Estimates for ideal, clean interfaces

ML-r²SCAN+rVV10 run on TaP(101) (I4₁md) deposited on ZrH₂(101) (I4/mmm) finished: W_sep = 2.68 J m-2
ML-r²SCAN+rVV10 run on Sr(0001) (P6₃/mmc) deposited on PtSe₂(0001) (P3̄m1) finished: W_sep = 1.37 J m-2
ML-r²SCAN+rVV10 run on BaZrO₃(100) (Pm3̄m) deposited on HgCdO₂(100) (C2/m) finished: W_sep = 0.93 J m-2
ML-r²SCAN+rVV10 run on CuTe(001) (Pmmn) deposited on TiO(001) (C2/m) finished: W_sep = 1.25 J m-2
ML-r²SCAN+rVV10 run on CuS₂(100) (Pa3̄) deposited on Cu₂ZnGeTe₄(001) (I4̄) (remark: this method failed a lab check: work of separation) finished: W_sep = 0.67 J m-2
ML-r²SCAN+rVV10 run on Mo₃Ga(110) (Pm3̄n) deposited on ZrS(001) (P4/nmm) finished: W_sep = 2.15 J m-2
ML-r²SCAN+rVV10 run on P21/c Co2Al9(001) on P4/mmm TiAlN2(001) [rock salt (100)] finished: W_sep = 2.45 J m-2
ML-r²SCAN+rVV10 run on In(101) (I4/mmm) deposited on YbSi₂(112̄0) (P6/mmm) finished: W_sep = 1.09 J m-2
ML-r²SCAN+rVV10 run on InGaO₃(0001) (P6₃/mmc) deposited on SrGd₂O₄(100) (Pnma) finished: W_sep = 2.1 J m-2
ML-r²SCAN+rVV10 run on Yb(111) (Fm3̄m) deposited on YPt₃(111) (Pm3̄m) finished: W_sep = 3.08 J m-2
ML-r²SCAN+rVV10 run on Fe(100) (Im3̄m) deposited on ZnAl₂Se₄(001) (I4̄) (remark: this method failed a lab check: work of separation) finished: W_sep = 1.35 J m-2
ML-r²SCAN+rVV10 run on Rh(001) coating on rhombohedral MoB2-type MoB₂(011̄2) (remark: this method has passed no lab check, and failed one on pairs that react) finished: W_sep = 4.84 J m-2